crystal; theory; remark; conduction offset (film less substrate) [eV]
Ca4Sb2O(001) (I4/mmm)/BaTiO3(11-20) (R3m) heterojunction; ML-r2SCAN+rVV10 with HSE06 band edges; -; 1.27
Ga2AsP(100) (P-4m2) [zincblende (110)]/SnO2(100) (P42/mnm) heterojunction, lattice match 2; ML-r2SCAN+rVV10 with HSE06 band edges; -; 1.84
Y2SiO5(11-1) (C2/c)/MoSe2(0001) (P63/mmc) heterojunction; ML-r2SCAN+rVV10 with HSE06 band edges; -; 3.43
K2O(110) (Fm-3m)/CuAlS2(110) (I-42d) heterojunction; ML-r2SCAN+rVV10 with HSE06 band edges; -; 0.08
SrF2(110) (Fm-3m)/CdSe(110) (F-43m) heterojunction; ML-r2SCAN+rVV10 with HSE06 band edges; -; 3.63
GaSe(0001) (P-6m2)/6H SiC(0001)A heterojunction, lattice match 2; ML-r2SCAN+rVV10 with HSE06 band edges; -; -1.06
Th2N2Te(103) (I4/mmm)/Ca4P2O(110) (I4/mmm) heterojunction, lattice match 2; ML-r2SCAN+rVV10 with HSE06 band edges; -; -0.39
R-3c AlF3(01-12) on Fm-3m LiH(100); ML-r2SCAN+rVV10 with HSE06 band edges; -; -0.47
InGaP2(100) (P-4m2) [zincblende (110)]/PtAs2(110) (Pa-3) heterojunction, lattice match 2; ML-r2SCAN+rVV10 with HSE06 band edges; -; 0.71
K2PtS2(011) (Immm)/MoTe2(0001) (P63/mmc) heterojunction; ML-r2SCAN+rVV10 with HSE06 band edges; -; 1.64
Rb3AuO(110) (Pm-3m)/CuGaSe2(110) (I-42d) heterojunction; ML-r2SCAN+rVV10 with HSE06 band edges; -; 0.48
GaF3(01-12) (R-3c)/BaTiO3(110) (P4mm) heterojunction; ML-r2SCAN+rVV10 with HSE06 band edges; -; 1.02
CsPbCl3(100) (Pm-3m)/LiC(101) (Immm) heterojunction, lattice match 2; ML-r2SCAN+rVV10 with HSE06 band edges; -; -1.13
BeSe(110) (F-43m)/CdTe(100) (F-43m) heterojunction, lattice match 2; ML-r2SCAN+rVV10 with HSE06 band edges; -; 0.92
SmSF(001) (P4/nmm)/Dy2O3(110) (Ia-3) heterojunction; ML-r2SCAN+rVV10 with HSE06 band edges; 4f levels left out; -2.78
P63/mmc InSe(0001) on Pnma MoO3(100); ML-r2SCAN+rVV10 with HSE06 band edges; -; 0.77
PbTe(111) (Fm-3m)/BiO(111) (Fm-3m) heterojunction; ML-r2SCAN+rVV10 with HSE06 band edges; -; -0.33
BAs(100) (F-43m)/CdTe(100) (F-43m) heterojunction, lattice match 2; ML-r2SCAN+rVV10 with HSE06 band edges; -; 1.13
NaCl(100) (Fm-3m)/HfGeO4(001) (I41/a) heterojunction; ML-r2SCAN+rVV10 with HSE06 band edges; -; 1.09
BN(0001) (P63/mmc)/SrF2(111) (Fm-3m) heterojunction; ML-r2SCAN+rVV10 with HSE06 band edges; -; -0.82
GdAlO3(100) (Pnma)/BN(100) (F-43m) heterojunction, lattice match 2; ML-r2SCAN+rVV10 with HSE06 band edges; 4f levels left out; -1.43
BaAu2P4(001) (Fddd)/Y2GeO5(20-1) (C2/c) heterojunction; ML-r2SCAN+rVV10 with HSE06 band edges; -; -1.63
SiC(100) (F-43m)/Y3TaO7(010) (C2221) heterojunction; ML-r2SCAN+rVV10 with HSE06 band edges; -; -1.48
P63mc InN(0001)A on I4/mcm SrS2(100); ML-r2SCAN+rVV10 with HSE06 band edges; -; -2.62